Values estimated by a neural network for possibly hypothetical materials

Y<sub>8</sub>Zr<sub>3</sub>Zn<sub>3</sub>NiRh<sub>6</sub> [P4/mmm, #123] by ML-DFT-r2SCAN => plasma frequency 3.34 eV
cubic ZnTe(110) covered by cubic SrTl(110), fit 2 by ML-r2SCAN+rVV10 with HSE06 band edges (remark: this method failed a lab check) => electron barrier 1.01 eV
Cd<sub>3</sub>Sr/a-HfO<sub>2</sub> gate stack by ML-DFT-r2SCAN (remark: a learned potential made the glass) => unrelaxed work of separation 1.78 J/m²
GaSb(110) contacted by Gd<sub>3</sub>Si<sub>5</sub> by ML-DFT-r2SCAN => interface energy 0.07 J/m²
LaNi<sub>2</sub>Sn<sub>12</sub>Pd<sub>2</sub> [Im-3, #204] by ML-DFT-r2SCAN => plasma frequency 3.38 eV
tetragonal ZnGa<sub>2</sub>Se<sub>4</sub>(001)/tetragonal CuInS<sub>2</sub>(101) stack by ML-r2SCAN+rVV10 (remark: this method failed a lab check) => work of separation 0.85 J/m²
Ti2Cu3 on InP(001) by ML-r2SCAN with HSE06 band edges (remark: this method failed a lab check) => electron barrier 0.27 eV
ThMgNiO<sub>4</sub> [Pm, #6], (001) slab, from the bulk band edges by ML-DFT-HSE06 => ionization potential 5.74 eV